Values estimated by a neural network for possibly hypothetical materials (not calculations)

intermetallic La3Ir4Sn4 in I-43m | ML-r²SCAN | interband ε2 (1.5 eV) 23.6
HfZr3Ni2 in Fmm2 | ML-r²SCAN | interband ε2 (1.5 eV) 35.4